Estimated by a model fitted to DFT

## fcc Pt(100) grown on bcc Nb(111)
ML-predicted r²SCAN+rVV10 results
work of interfacial separation: 6.29 J m-2

## tetragonal Nb$_5$Se$_4$(110) grown on bcc Li(110)
ML-predicted r²SCAN+rVV10 results
work of interfacial separation: 1.26 J m-2

## orthorhombic YSi(001) grown on bcc Nb(110)
ML-predicted r²SCAN+rVV10 results
work of interfacial separation: 2.81 J m-2

## fluorite ThO2 (111) covered by tetragonal K2PtCl4 (100)
ML-predicted r²SCAN+rVV10 results
work of interfacial separation: 0.28 J m-2

## bcc Mo(100) grown on cubic HfRu(111)
ML-predicted r²SCAN+rVV10 results
work of interfacial separation: 4.88 J m-2

## hexagonal Pt$_2$B(0001) grown on cubic ZrIr$_3$(111)
ML-predicted r²SCAN+rVV10 results
work of interfacial separation: 4.17 J m-2

## MgAl$_2$O$_4$(001)/Li(110) interface
ML-predicted r²SCAN+rVV10 results
remark: this method failed a lab check: a work of adhesion's change between two substrates
work of separation (WoS): 0.93 J m-2

## tetragonal MoO$_2$(100) grown on monoclinic Ir$_4$Si$_5$(100)
ML-predicted r²SCAN+rVV10 results
work of interfacial separation: 1.48 J m-2

## hexagonal AuSn(0001) grown on rock-salt GdSb(100)
ML-predicted r²SCAN+rVV10 results
work of interfacial separation: 1.79 J m-2

## monoclinic NdSe$_2$(100) grown on rhombohedral KTbS$_2$(10-14)
ML-predicted r²SCAN+rVV10 results
work of interfacial separation: 0.96 J m-2

## Pm-3n Nb3Te(100) on Fm-3m TbN(100)
ML-predicted r²SCAN+rVV10 results
remark: this method failed a lab check: work of separation
work of interfacial separation: 2.52 J m-2

## rhombohedral LaCuO$_2$(01-12) grown on rock-salt NiO(100)
ML-predicted r²SCAN+rVV10 results
work of interfacial separation: 1.05 J m-2

## trigonal La$_2$O$_3$(01-11) grown on cubic RbBr(110)
ML-predicted r²SCAN+rVV10 results
work of interfacial separation: 0.52 J m-2

## tetragonal TaTe$_4$(100) grown on monoclinic ZrO$_2$(11-1)
ML-predicted r²SCAN+rVV10 results
remark: this method failed a lab check: work of separation
work of interfacial separation: 0.41 J m-2

## Fd-3m Fe3O4(100) on I-42m Cu2CdGeSe4(001)
ML-predicted r²SCAN+rVV10 results
remark: this method failed a lab check: work of separation
work of interfacial separation: 0.81 J m-2

## bcc Ta(111) grown on cubic ZnAl$_2$O$_4$(100)
ML-predicted r²SCAN+rVV10 results
remark: this method failed a lab check: work of separation
work of interfacial separation: 3.52 J m-2

## MoB$_2$(01−12)/Ta(110) interface
ML-predicted r²SCAN+rVV10 results
remark: this method has passed no lab check, and failed one on pairs that react
work of separation (WoS): 5.16 J m-2

## BaO(110)/Zr(0001) interface
ML-predicted r²SCAN+rVV10 results
remark: this method failed a lab check: a work of adhesion's change between two substrates
work of separation (WoS): 2.18 J m-2

## hexagonal Zr$_5$Al$_3$C(10-11) grown on rhombohedral RbTbS$_2$(10-14)
ML-predicted r²SCAN+rVV10 results
remark: this method failed a lab check: work of separation
work of interfacial separation: 1.48 J m-2

## AlB2-type YbSi$_2$(10-11) grown on rock-salt NaI(110)
ML-predicted r²SCAN+rVV10 results
remark: this method failed a lab check: work of separation
work of interfacial separation: 0.39 J m-2

## trigonal PtSe$_2$(0001) grown on D022 NbGa$_3$(101)
ML-predicted r²SCAN+rVV10 results
work of interfacial separation: 1.18 J m-2

## cubic PdCu$_3$(100) grown on chalcopyrite CaGeN$_2$(100)
ML-predicted r²SCAN+rVV10 results
remark: this method failed a lab check: work of separation
work of interfacial separation: 2.4 J m-2

## hexagonal YB$_2$(10-11) grown on rhombohedral LiPb(11-20)
ML-predicted r²SCAN+rVV10 results
work of interfacial separation: 1.42 J m-2

## tetragonal Pd$_4$S(001) grown on β-TeO$_3$(01-12)
ML-predicted r²SCAN+rVV10 results
remark: this method failed a lab check: work of separation
work of interfacial separation: 2.74 J m-2

## tetragonal AlInAs$_2$(001) [zincblende (100)] grown on cubic GaAs(100)
ML-predicted r²SCAN+rVV10 results
work of interfacial separation: 1.82 J m-2

## P42/mnm MoO2(100) on Pbam Ru5Si3(010)
ML-predicted r²SCAN+rVV10 results
work of interfacial separation: 1.5 J m-2

## hexagonal Ta$_4$AlC$_3$(0001) grown on L12 CuAu$_3$(111)
ML-predicted r²SCAN+rVV10 results
work of interfacial separation: 3.92 J m-2

## rhombohedral NiCl$_2$(0001) grown on trigonal CaMg$_2$Bi$_2$(0001)
ML-predicted r²SCAN+rVV10 results
work of interfacial separation: 0.27 J m-2

## Fm-3m CoSi2(110) on Pnma Sb2S3(101)
ML-predicted r²SCAN+rVV10 results
remark: this method failed a lab check: work of separation
work of interfacial separation: 1.2 J m-2

## hexagonal CaAgAs(0001) grown on trigonal Ge$_2$Sb$_2$Te$_5$(0001)
ML-predicted r²SCAN+rVV10 results
work of interfacial separation: 0.59 J m-2

## tetragonal ZnGeP$_2$(100) grown on monoclinic HfSe$_3$(001)
ML-predicted r²SCAN+rVV10 results
work of interfacial separation: 0.2 J m-2

## α-Li$_3$N(10-10) grown on tetragonal Ba$_3$TiS$_5$(001)
ML-predicted r²SCAN+rVV10 results
work of interfacial separation: 0.56 J m-2